Estimated by a model fitted to DFT

estimated r2SCAN gives P_Al + V_Al complex carrying total charge -1 in Al2O3 (corundum) a migration barrier of 2.73 eV.